Estimates, from a fitted model

Each compound, then its ML-estimated refractive index
SrFe3NiS5, 3.29
FeCoF4, 1.54
CuC16N2O6, 1.79
MnH4(ClSe)2, 1.90
Ca1.03Mn0.84Zn0.0034Mg0.1116Fe0.015C2O6, 1.69
FeH10Br2OF5, 1.48
cubic Na3Rb3Ga2F12 (Ia-3d), 1.39
Ga(HO)3, 1.65